Estimates, from a fitted model

# ML-estimated band gap energy [eV]; ML-estimated melting point [K]; ML-estimated bulk modulus B [GPa]; ML-estimated Young modulus [GPa]; ML-estimated enthalpy of formation from the elements [eV/at.]
In8S1.3Te13.7 0.97 904 24.1 32.9 -0.36
PbAl2Br8 4.11 482 11.0 13.1 -1.3
Cs0.9K0.1Ag2PS4 3.03 978 37.9 35.5 -0.62
Sn2Mg2As3P 1.35 1059 56 62 -0.39
GaH7B3Te2 3.76 491 12.5 18.1 -0.12
SnAl4Te7 1.84 1091 22.9 34.6 -0.56
KAl0.91Te1.09O6 3.86 1412 88 121 -1.9
P2S3O11 5.39 420 16.0 30.2 -1.6
Mn4Sb2O9 2.71 1747 148 149 -1.9
Sb2PtS7 1.34 918 35.1 53 -0.29
KEr0.08Sm0.92GeSe4 (P2_1) 2.18 1173 23.5 33.0 -1.3
Be2La2SrS6 3.04 1627 64 88 -2.0
Nd0.4Sm0.6Al3B4O12 6.88 1591 183 217 -3.2
Cd2NdSi2Sb5 0.47 1018 55 60 -0.30
InLi3As2 1.09 1235 42.9 79 -0.69
Rb1.5K1.5Ag9P4S16 2.62 946 35.8 33.6 -0.53